Rough figures, taken from calculations and perturbed at random

Calculations on the (Mg$_{\mathrm{Si}}$–P$_{\mathrm{Si}}$) defect complex in beta-Si$_{3}$N$_{4}$ (P6$_{3}$/m, hexagonal) with approximate HSE06 hybrid DFT yield a transition level below conduction band (-1/-3) of 0.25 eV.
With approximate HSE06 hybrid DFT, we obtain for Al on Hf's site next to Ga on Hf's site in HfZrO4 (Pc) (an ordered alloy) (remark: the host may rearrange around Al_Hf–Ga_Hf(0)) a transition level below conduction band (0/-2) of 3.88 eV.
With approximate HSE06 hybrid DFT, we obtain for the (Cd$_{\mathrm{In}}$–Zn$_{\mathrm{In}}$) defect complex in cubic InP (F$\bar{4}$3m, cubic) (remark: the host may rearrange around Cd_In–Zn_In(0); Cd_In–Zn_In(-1) may not be converged) a transition level below conduction band (0/-1) of 1.44 eV.
Calculations on the (Sc$_{\mathrm{Ga}}$–N$_{\mathrm{i}}$) defect complex in wurtzite GaN with approximate HSE06 hybrid DFT yield a transition level below conduction band (+2/+1) of 2.56 eV.
With approximate HSE06 hybrid DFT, we obtain for Al$_{\mathrm{Hf}}$ in HfO$_{2}$ (Pca2$_{1}$, orthorhombic) (remark: the host may rearrange around Al_Hf(+1)) a transition level below conduction band (+1/0) of 5.33 eV.
Calculations on the (H$_{\mathrm{i}}$–H$_{\mathrm{i}}$) defect complex in zinc blende GaP (F$\bar{4}$3m, cubic) with approximate HSE06 hybrid DFT (remark: at or just beyond a band edge in HSE06) yield a transition level below conduction band (+2/0) of 2.64 eV.
Calculations on Zr on Y's site next to interstitial H in cubic Y2O3 (Ia-3) with approximate HSE06 hybrid DFT yield a transition level below conduction band (-1/-2) of -0.17 eV.
Calculations on Mg on Si's site next to a vacancy of C in 4H-SiC (P63mc) with approximate HSE06 hybrid DFT yield a transition level below conduction band (0/-1) of 1.06 eV.
With approximate HSE06 hybrid DFT, we obtain for the (Hf$_{\mathrm{Ga}}$–Zn$_{\mathrm{Ga}}$) defect complex in beta-Ga$_{2}$O$_{3}$ (C2/m, monoclinic) a transition level below conduction band (+1/0) of 3.49 eV.
With approximate HSE06 hybrid DFT, we obtain for the (Ga$_{\mathrm{Al}}$–Mg$_{\mathrm{Al}}$) defect complex in α-Al$_{2}$O$_{3}$ (remark: some electrons of Ga_Al–Mg_Al(-3) may be the host's own) a transition level below conduction band (-1/-3) of 0.36 eV.
Calculations on a vacancy of Ge next to a vacancy of Ge in diamond-cubic Ge (Fd-3m) with approximate HSE06 hybrid DFT yield a transition level below conduction band (-2/-3) of 0.26 eV.
With approximate HSE06 hybrid DFT, we obtain for the (Sb$_{\mathrm{Si}}$–C$_{\mathrm{i}}$) defect complex in diamond cubic Si a transition level below conduction band (+1/0) of 0.75 eV.
Calculations on the (N$_{\mathrm{B}}$–Va$_{\mathrm{B}}$) defect complex in h-BN (P6$_{3}$/mmc, hexagonal) with approximate HSE06 hybrid DFT (remark: the host may rearrange around N_B–v_B(-3); N_B–v_B(-3) may not be converged) yield a transition level below conduction band (-2/-3) of 0.3 eV.
Calculations on the (Si$_{\mathrm{Ga}}$–F$_{\mathrm{i}}$) defect complex in InGaZnO$_{4}$ (P2/m, monoclinic) (ordered alloy phase) with approximate HSE06 hybrid DFT (remark: Si_Ga–F_i(+2) can rearrange into a lower defect; Si_Ga–F_i can rearrange into a lower defect; the host may rearrange around Si_Ga–F_i(+2)) yield a transition level below conduction band (+2/+1) of 3.12 eV.
With approximate HSE06 hybrid DFT, we obtain for the (Be$_{\mathrm{Ga}}$–O$_{\mathrm{As}}$) defect complex in cubic GaAs (remark: the host may rearrange around Be_Ga–O_As(-2)) a transition level below conduction band (0/-2) of -0.09 eV.
Calculations on C on S's site next to Ti on Mo's site in 2H-MoS2 (P63/mmc) with approximate HSE06 hybrid DFT yield a transition level below conduction band (-1/-2) of 0.25 eV.